| Formula | Symmetry | Theory | Remark | Result |
|---|---|---|---|---|
| gallium nitride (10-10) [P63mc] on gadolinium vanadate (100) [I41/amd] | - | ML-r²SCAN+rVV10 with HSE06 band edges | 4f levels left out | ΔEc (film relative to the substrate) 0.79 eV |
| LaTiCu2Si | Cm | ML-r2SCAN meta-GGA | - | plasmonic quality factor −ε1/ε2 at 633 nm 0.06 |
| NbVMnIr9 | R3m | ML-r2SCAN meta-GGA | - | C11 585 GPa |
| Y2CoNi9 | Cmmm, orthorhombic | ML-r2SCAN meta-GGA | - | dip position in the reflection spectrum 510 nm |
| CrRh2Pd | P4/mmm, tetragonal | ML-r2SCAN meta-GGA | - | paramagnetic Curie temperature θp 224 K |
| Na2Pd3US6 | Fmmm, orthorhombic | ML-r2SCAN meta-GGA | - | c-axis electron effective mass 0.94 m0 |
| Cu2MgAlS4 | I-42m, tetragonal | ML-r2SCAN meta-GGA | - | dip position in the reflection spectrum 653 nm |
| ZnPtBi | F-43m, cubic | ML-r²SCAN+rVV10 | - | R(450 nm) 54.4 % |